Compound & Functional & Remark & Effective work function (EWF) [eV] \\
\hline
Ir3Cd on amorphous ZrO2 & ML-r2SCAN meta-GGA & a learned potential made the glass; this method failed a lab check & 4.29 \\
Ta3In on amorphous HfO2 & ML-r2SCAN meta-GGA & a learned potential made the glass; this method failed a lab check & 3.85 \\
HfV/ZrO$_{2}$ interface & ML-r2SCAN meta-GGA & a learned potential made the glass; this method failed a lab check & 3.72 \\
largely disordered RuZr/HfO$_{2}$ interface & ML-r2SCAN meta-GGA & a learned potential made the glass; this method failed a lab check & 3.72 \\
MgIr on amorphous HfO2 & ML-r2SCAN meta-GGA & a learned potential made the glass; this method failed a lab check & 3.55 \\
largely disordered RuZr/HfO$_{2}$ interface, with 7 interfacial O atoms per nm² & ML-r2SCAN meta-GGA & a learned potential made the glass; this method failed a lab check & 3.94 \\
AlTa on amorphous SiO2 & ML-r2SCAN meta-GGA & a learned potential made the glass; this method failed a lab check & 4.01 \\
crystalline Hf$_{3}$AlC$_{4}$/HfO$_{2}$ interface, with 4.5 interfacial O atoms per nm² & ML-r2SCAN meta-GGA & a learned potential made the glass; this method failed a lab check & 3.55 \\
Cr3V on amorphous HfSiO4 & ML-r2SCAN meta-GGA & a learned potential made the glass; this method failed a lab check & 4.16 \\
largely disordered MgRu/Al$_{2}$O$_{3}$ interface, with 7 interfacial O atoms per nm² & ML-r2SCAN meta-GGA & a learned potential made the glass; this method failed a lab check & 3.79 \\
Mo$_{3}$Nb/HfO$_{2}$ interface, with 2 interfacial O atoms per nm² & ML-r2SCAN meta-GGA & a learned potential made the glass; this method failed a lab check & 3.98 \\
Nb3Ga on amorphous ZrO2 & ML-r2SCAN meta-GGA & a learned potential made the glass; this method failed a lab check & 3.98 \\
BaTa on amorphous HfO2 & ML-r2SCAN meta-GGA & a learned potential made the glass; this method failed a lab check & 3.26 \\
largely disordered LaRu/HfO$_{2}$ interface, with 7 interfacial O atoms per nm² & ML-r2SCAN meta-GGA & a learned potential made the glass; this method failed a lab check & 3.47 \\
Ni$_{3}$W/HfSiO$_{4}$ interface & ML-r2SCAN meta-GGA & a learned potential made the glass; this method failed a lab check & 4.48 \\
crystalline Ta$_{3}$YN$_{4}$/HfO$_{2}$ interface & ML-r2SCAN meta-GGA & a learned potential made the glass; this method failed a lab check & 3.72 \\